Machine-learning estimates for materials that may not exist (not simulated directly)

ML-DFT-r2SCAN predicts that BaFe2S4 (112) (I422, no. 97) has a surface energy of 0.43 J/m². ML-r2SCAN+rVV10 gives Au2CdSnO6 (001) (C2/c, no. 15) a surface energy of 1.02 J/m². ML-DFT-r2SCAN predicts that the (100) surface of SrMg3Cd12Te16 (I-4m2) has a surface energy of 0.30 J/m². ML-DFT-r2SCAN gives LiBaLaMoO6 (11-20) (R3, no. 146) a surface energy of 0.81 J/m². ML-r2SCAN+rVV10 predicts that CdBeSe2 (001) (P-4m2, no. 115) has a surface energy of 0.73 J/m². ML-DFT-r2SCAN predicts that the (010) surface of Na2In2SiS6 (Cc) has a surface energy of 0.39 J/m². ML-DFT-PBEsol predicts that InSn4 (10-10) (P6/mmm, no. 191) has a surface energy of 0.45 J/m². ML-DFT-r2SCAN predicts that CoNi (001) (P4/mmm, no. 123) has a surface energy of 2.65 J/m². ML-DFT-r2SCAN gives the (331) surface of TiV4Mo (F-43m) a surface energy of 2.68 J/m². ML-DFT-PBEsol predicts that Ti2MoCu (110) (Fm-3m, no. 225) has a surface energy of 2.27 J/m². ML-DFT-r2SCAN gives CoPt7 (211) (Fm-3m, no. 225) a surface energy of 2.02 J/m². ML-DFT-PBEsol gives the (100) surface of Ti6In5Mo2Ru5 (C2/m) a surface energy of 1.28 J/m². ML-DFT-r2SCAN gives La3Ge6N11 (101) (P4bm, no. 100) a surface energy of 1.58 J/m². ML-DFT-r2SCAN gives Pt5Ir3 (221) (Cmmm, no. 65) a surface energy of 1.92 J/m². ML-DFT-r2SCAN predicts that Mg6CrO7 (20-1) (C2/m, no. 12) has a surface energy of 0.98 J/m². ML-DFT-r2SCAN gives the (013) surface of TiRh (Pnma) a surface energy of 2.03 J/m².